ML-r2SCAN with HSE06's shift gives amorphous Ti58Si29Al13 oxide (remark: a learned potential made the glass; this method failed a lab check) an estimated Tauc gap of 4.29 eV.